Rough figures, taken from calculations and perturbed at random.

For reference, the approximate HSE energy barrier for three-dimensional migration for Ta_i diffusion in ZnTe (F-43m, #216, zinc-blende, q=+2, unpaired electrons: 3) (remark: The search reached its limit of time before it had tried every likely hop, so a lower path is likelier than usual; If the spin changes on the way, to 1 unpaired electrons, the barrier in r2SCAN could be as low as 1.74 eV) is 2.23 eV.
When In-vacancy-assisted migration of In-site Fe in InP (F-43m, #216, zinc-blende, q=-3, unpaired electrons: 5) is treated with approximate HSE, the energy barrier for three-dimensional migration is about 1.13 eV.
The table lists the approximate r²SCAN energy barrier for three-dimensional migration for vanadium migration by the interstitial mechanism in C (Fd-3m, diamond-cubic, charge 0, unpaired electrons: 1) as about 1.59 eV.
Approximate r²SCAN ΔEm for migration in the (0 0 1) plane for Ti_i diffusion in BeO (P6_3mc, #186, wurtzite, q=+4) (remark: In r2SCAN another form that isn't compact lies up to 0.1 eV below the one that the barrier counts from): about 1.98 eV.
Note that the approximate r²SCAN energy barrier for three-dimensional migration for Rh-vacancy-assisted migration of Rh-site Zr in Rh (Fm-3m, #225, fcc) is 2.23 eV.
At the approximate r²SCAN level, the energy barrier for three-dimensional migration for Sb_i diffusion in InP (F-43m, #216, zinc-blende, q=+3) is 0.88 eV.
The approximate r²SCAN data give the ΔEm for migration in the (0 0 1) plane for Ni migration by the interstitial mechanism in La2O3 (P-3m1, hexagonal, charge 0) as about 1.1 eV.
Property: migration energy barrier along the [0 0 1] direction; system: F_i diffusion in GaN (P6_3mc, #186, wurtzite, q=-1); approximate HSE value: about 2.1 eV.
Based on approximate r²SCAN, the migration energy barrier along the [1 0 -1] direction for Ta_i diffusion in ordered Hf0.5Zr0.5O2 (Pc, #7, ordered ferroelectric, q=+5) (remark: The r2SCAN search in the smaller supercell gave a path whose top lies 0.3 eV above this path's highest saddle in that same cell; r2SCAN's barrier changed by -0.65 eV from the smaller supercell to the larger, so it may not be converged in the cell's size) is estimated at about 2.4 eV.
If approximate HSE is used for S_i diffusion in Sc2O3 (Ia-3, #206, bixbyite, q=-2) (remark: In r2SCAN a form with the displaced host atom further from the guest, or the host further rearranged, lies up to 1.1 eV below the lowest compact form), the resulting energy barrier for three-dimensional migration is about 2.02 eV.
Applied to Ru migration by the interstitial mechanism in ZrSiO4 (I41/amd, zircon-type, charge +1, unpaired electrons: 1) (remark: If the spin changes on the way, to 3 unpaired electrons, the barrier in r2SCAN could be as low as 1.00 eV; If the spin changes on the way, to 3 unpaired electrons, the barrier in HSE06 could be as low as 1.02 eV), approximate r²SCAN gives the energy barrier for migration in at least the [0 0 1] direction as about 1.27 eV.
With exchange and correlation described by approximate HSE, the energy barrier for three-dimensional migration for Ru_i diffusion in ordered Si0.5Ge0.5 (F-43m, #216, ordered zinc-blende, q=0, unpaired electrons: 2) (remark: The search reached its limit of time before it had tried every likely hop, so a lower path is likelier than usual) is 1.0 eV.
